## orthorhombic O$_{5}$SrTi$_{2}$ (space group Pnma)
ML-r2SCAN results
frequency of the strongest IR mode: 438 cm-1

## tetragonal Al$_{2}$Hf$_{2}$NiRhSn$_{2}$ (space group P$\bar{4}$m2)
ML-r2SCAN results
CIE 1976 lightness: 74.8